# Learned estimates of DFT results for real and hypothetical materials (not simulated directly)

Calculations on CsPd3S4 (P6/mmm) with ML-DFT-HSE06 yield a predicted bandgap energy of 0.52 eV.
With ML-DFT-HSE06, we obtain for LaGaI4 (C2/m) a predicted bandgap energy of 2.15 eV.
With ML-DFT-HSE06, we obtain for CsRuO4(O2)Cl (P1) a predicted bandgap energy of 2.13 eV.
With ML-GW (G0W0 from r2SCAN), we obtain for Al3GaN4 (P21/c) a predicted bandgap energy of 5.44 eV.
Calculations on Na4K2SbAs (P-6m2) with ML-DFT-HSE06 yield a predicted bandgap energy of 0.75 eV.
With ML-DFT-HSE06, we obtain for Bi2MnF8 (C2/m) a predicted bandgap energy of 4.98 eV.
Calculations on C6H8O6 (P21) with ML-GW (G0W0 from r2SCAN) yield a predicted bandgap energy of 8.44 eV.
Calculations on BiSbS (C2/m) with ML-HSE06 with spin-orbit coupling yield a predicted bandgap energy of 0.00 eV.
Calculations on SmAsO4 (C2/c) with ML-DFT-HSE06 (remark: 4f levels left out) yield a predicted bandgap energy of 5.68 eV.
With ML-DFT-HSE06, we obtain for LiCa4BAs4 (P21) a predicted bandgap energy of 1.54 eV.
Calculations on MnPd3As2 (Ibam) with ML-DFT-HSE06 yield a predicted bandgap energy of 0.00 eV.
With ML-DD-RSH-CAM with spin-orbit coupling, we obtain for MgScAlSe4 (P-42m) a predicted bandgap energy of 2.60 eV.
Calculations on Li2ScSnO4 (Imm2) with ML-DFT-HSE06 yield a predicted bandgap energy of 2.60 eV.
Calculations on Sr5CaSn2Se4S4 (Cm) with ML-DFT-HSE06 yield a predicted bandgap energy of 1.22 eV.
With ML-DFT-HSE06, we obtain for BiSb3As15P5 (Pnc2) a predicted bandgap energy of 0.92 eV.
Calculations on Ca3CrN4 (Pmn21) with ML-DFT-HSE06 yield a predicted bandgap energy of 2.77 eV.